Mg3HgO4 (Cmmm, no. 65), Li-for-Hg substitution
functional: ML-r²SCAN with HSE06 band edges
remark: further charges may be stable
trap level Et − Ev (+/0): 0.3 eV

Hf2TiS6 (C2/m, no. 12), Ta-for-Hf substitution
functional: ML-HSE
remark: further charges may be stable
trap level Et − Ev (+/0): 1.0 eV

YScO2Se (P2_1/m, no. 11), Mn-for-Sc substitution
functional: ML-r²SCAN with HSE06 band edges
remark: further charges may be stable
trap level Et − Ev (+/0): 0.4 eV

ZrO2 (P21/c), Ga on Zr's site
functional: ML-HSE
remark: further charges may be stable
trap level Et − Ev (+/0): 0.6 eV

Ba2In2O5 (Ima2, no. 46), Mn-for-In substitution
functional: ML-DD-RSH-CAM
remark: further charges may be stable
trap level Et − Ev (+/0): 1.0 eV

MoNO2F5 (P1, no. 1), N self-interstitial
functional: ML-HSE
remark: further charges may be stable
trap level Et − Ev (+/0): 2.5 eV

Sr23CuW7ReO48 (P1, no. 1), vanadium-for-Re substitution
functional: ML-HSE
remark: further charges may be stable
trap level Et − Ev (+/0): 0.5 eV

Ta4Co5As5 (I-4, no. 82), Te-for-As substitution
functional: ML-r²SCAN with HSE06 band edges
remark: further charges may be stable
trap level Et − Ev (+/0): 1.9 eV

NaTlSO4 (P31c), interstitial O
functional: ML-r²SCAN with HSE06 band edges
remark: further charges may be stable
trap level Et − Ev (+/0): 1.0 eV

La3AlO6 (Cmc2_1, no. 36), Si-for-Al substitution
functional: ML-HSE
remark: further charges may be stable
trap level Et − Ev (+/0): 5.1 eV

La2O2(SeO4) (Ccce, no. 68), Cl-for-O substitution
functional: ML-HSE
remark: further charges may be stable
trap level Et − Ev (+/0): 2.9 eV

Rb2Y4Cu4S9 (C2/m, no. 12), Cl-for-S substitution
functional: ML-HSE
remark: further charges may be stable
trap level Et − Ev (+/0): 2.0 eV

V2O5 (C2/m, no. 12), H interstitial defect
functional: ML-r²SCAN+rVV10 with HSE06 band edges
remark: further charges may be stable
trap level Et − Ev (+/0): 2.5 eV

NaHfS2F (P2_1/m, no. 11), F-on-S antisite defect
functional: ML-HSE
remark: further charges may be stable
trap level Et − Ev (+/0): 2.7 eV

SrHfO3 (Pnma), F on O's site
functional: ML-r²SCAN with HSE06 band edges
remark: further charges may be stable
trap level Et − Ev (+/0): 5.8 eV

ZnRh2O4 spinel, Cl-for-O substitution
functional: ML-DD-RSH-CAM
remark: further charges may be stable
trap level Et − Ev (+/0): 2.7 eV

TiO2 (P2_1/c, no. 14), Mn-for-Ti substitution
functional: ML-r²SCAN with HSE06 band edges
remark: further charges may be stable
trap level Et − Ev (+/0): 0.9 eV

RhSb2 (P21/c), interstitial H
functional: ML-HSE
remark: further charges may be stable
trap level Et − Ev (+/0): 0.1 eV

FeAs4 (C222_1, no. 20), S-for-As substitution
functional: ML-r²SCAN with HSE06 band edges
remark: further charges may be stable
trap level Et − Ev (+/0): 1.3 eV

Cd4ZnTe5 (R3m, no. 160), In-for-Cd substitution
functional: ML-HSE
remark: further charges may be stable
trap level Et − Ev (+/0): 1.6 eV

Al7BN8 (Cm, no. 8), Al-on-N antisite defect
functional: ML-r²SCAN with HSE06 band edges
remark: further charges may be stable
trap level Et − Ev (+/0): 3.6 eV

CaZrSi2O7 (C2), P on Si's site
functional: ML-r²SCAN with HSE06 band edges
remark: further charges may be stable
trap level Et − Ev (+/0): 5.2 eV

CaSn2O5 (P-1, no. 2), Ca self-interstitial
functional: ML-HSE
remark: further charges may be stable
trap level Et − Ev (+/0): 3.5 eV

RbCoTiS3 (P4mm, no. 99), Mg-for-Ti substitution
functional: ML-HSE
remark: further charges may be stable
trap level Et − Ev (+/0): 0.2 eV

CdZnTe2 (Pmn2_1, no. 31), Te self-interstitial
functional: ML-r²SCAN+rVV10 with HSE06 band edges
remark: further charges may be stable
trap level Et − Ev (+/0): 0.2 eV

Zn2Sn2As3P (C2, no. 5), Al-for-Zn substitution
functional: ML-r²SCAN+rVV10 with HSE06 band edges
remark: further charges may be stable
trap level Et − Ev (+/0): 1.0 eV

Cd3ZnO4 (Pmn2_1, no. 31), H interstitial defect
functional: ML-r²SCAN with HSE06 band edges
remark: further charges may be stable
trap level Et − Ev (+/0): 1.3 eV

ferroelectric SrBi2Nb2O9, F-for-O substitution
functional: ML-r²SCAN with HSE06 band edges
remark: further charges may be stable
trap level Et − Ev (+/0): 3.5 eV

Mg4Al2Te7 (C2), Te on Mg's site
functional: ML-r²SCAN+rVV10 with HSE06 band edges
remark: further charges may be stable
trap level Et − Ev (+/0): 0.7 eV

Li2HfN2 (P6_3/mmc, no. 194), Se-for-N substitution
functional: ML-HSE
remark: further charges may be stable
trap level Et − Ev (+/0): 2.4 eV

Cd3BeS4 (P-43m, no. 215), Hf-for-Be substitution
functional: ML-HSE
remark: further charges may be stable
trap level Et − Ev (+/0): 2.6 eV

PbHf2O6 (C2/m, no. 12), Hf self-interstitial
functional: ML-r²SCAN with HSE06 band edges
remark: further charges may be stable
trap level Et − Ev (+/0): 2.3 eV